Machine-learning estimates for materials that may not exist

compound, symmetry, system, functional, ionization energy [eV]
(1-11)-oriented H5P3O10 surface, "P-1, #2", from the bulk band edges, ML-r²SCAN+rVV10, 8.53